ML estimates for materials that may not exist (not calculations)

## interface of NaTaO3 with LaAl0.5Sc0.5O3, pseudomorphic on Ca0.5Pb0.5Zr0.5Ge0.5O3(001)
an ML model of a dielectric-dependent hybrid with spin–orbit coupling results
remark: this method failed a lab check
valence band offset (NaTaO3 relative to LaAl0.5Sc0.5O3): -0.1 eV

## interface of β-(Al0.75Ga0.25)2O3 with β-(Al0.75In0.25)2O3, pseudomorphic on β-Al0.75Ga1.25O3(−201)
an ML model of a dielectric-dependent hybrid with spin–orbit coupling results
remark: this method failed a lab check
valence band offset (β-Al1.5Ga0.5O3 relative to β-Al1.5In0.5O3): -0.4 eV

## interface of SrZrO3 with NaSbO3, pseudomorphic on BiAl0.25Sc0.75O3(001)
an ML model of a dielectric-dependent hybrid with spin–orbit coupling results
remark: this method failed a lab check
valence band offset (SrZrO3 relative to NaSbO3): 0.3 eV

## interface of β-(Al0.625Ga0.375)2O3 with β-(Al0.75Ga0.25)2O3, pseudomorphic on β-Ga2O3(001)
an ML model of a dielectric-dependent hybrid with spin–orbit coupling results
remark: this method failed a lab check
valence band offset (β-Al1.25Ga0.75O3 relative to β-Al1.5Ga0.5O3): 0.1 eV